Estimates, from a fitted model

# ML-estimated band gap [electron-volts]; ML-estimated energy of formation [eV/atom]; ML-estimated incompressibility [GPa]; ML-estimated Debye temperature [K]; ML-estimated melting point [K]
Y8Si3Te7O11: 1.97, -2.79, 71, 287, 1784
Ba2MnO4: 1.39, -2.68, 89, 342, 1761
MnB2S2N2: 2.64, -0.73, 40.1, 369, 1062
In2SiPbSe6: 1.79, -0.58, 32.4, 178, 1063
CuCl0.5Br1.5: 1.71, -0.54, 13.3, 143, 534
CsZnBr3: 5.10, -1.60, 12.1, 120, 681
CaV2Se4 (C2/m): 0.63, -1.23, 62, 266, 1441
MnAl1.9Ga0.1Se3S: 3.34, -1.07, 44.8, 268, 1428